{"formula": "amorphous Te83Ge17 oxide", "xc": "ML-r²SCAN+rVV10", "remark": "a learned potential made the glass", "formation energy [eV/atom]": -1.20}
{"formula": "amorphous Ni39Te35Sc26 oxide", "xc": "ML-r²SCAN+rVV10", "remark": "a learned potential made the glass", "formation energy [eV/atom]": -2.01}
{"formula": "amorphous (Ti0.74Zr0.26)O2", "xc": "ML-r²SCAN+rVV10", "remark": "a learned potential made the glass", "formation energy [eV/atom]": -3.40}
{"formula": "amorphous Zr42.3O4N53.7", "xc": "ML-r²SCAN+rVV10", "remark": "a learned potential made the glass", "formation energy [eV/atom]": -1.92}
{"formula": "amorphous Hf44Al31Zr25 oxide", "xc": "ML-r²SCAN+rVV10", "remark": "a learned potential made the glass", "formation energy [eV/atom]": -3.57}
{"formula": "amorphous Sn-In-Zn-Ga-O (cation ratio Sn:In:Zn:Ga = 75:12:7:6)", "xc": "ML-r²SCAN+rVV10", "remark": "a learned potential made the glass", "formation energy [eV/atom]": -1.75}
{"formula": "amorphous Se54As31Zr15", "xc": "ML-r²SCAN", "remark": "a learned potential made the glass", "formation energy [eV/atom]": -0.42}
{"formula": "amorphous Hf34.1Ba4.7O38N23.3", "xc": "ML-r²SCAN+rVV10", "remark": "a learned potential made the glass", "formation energy [eV/atom]": -2.90}